ML-HSE gives SrAl₂Si₂O₈ in P2₁ an ε_∞ of 2.41.

ML-r²SCAN gives a (101)-oriented LaLu(BO₃)₂ surface in Pmn2₁ a γ_surf of 0.98 J m⁻².

an ML model of a dielectric-dependent hybrid+SOC gives the interface of SrSn₀.₇₅Ge₀.₂₅O₃ with LaAlO₃, pseudomorphic on Ba₀.₅Pb₀.₅TiO₃(001) (remark: this method failed a lab check) a conduction band offset (LaAlO₃ relative to SrSn₀.₇₅Ge₀.₂₅O₃) of 1.88 eV.

ML-r²SCAN gives a (11-20)-oriented KIrF₆ surface in R-3 (from the bulk band edges) a VBM depth below vacuum of 7.42 eV.

ML-r2SCAN+U predicts that CaCr₃O₄ in Pm-3n has a bulk modulus B of 154 GPa.

ML-r2SCAN with HSE06 band edges predicts that TaPt3 on AlGaN2(10-10) (remark: this method failed a lab check) has a Schottky barrier height for electrons of 1.80 eV.

ML-r²SCAN predicts that the LuZr–Al₂O₃ interface (remark: a learned potential made the glass; this method failed a lab check) has an effective gate work function φ_m,eff of 3.46 eV.

ML-r²SCAN predicts that Zr3Mn2Ga4Cu2 in P1 has a ħω_p of 1.83 eV.